Machine-learning estimates for possibly hypothetical materials:

crystal, functional, barrier height for holes going from OsSi to CuInTe2 [eV]
CuInTe2(001) [I-42d] with an OsSi(100) [P2_13] overlayer, ML-r2SCAN+rVV10 with HSE06 band edges, 0.03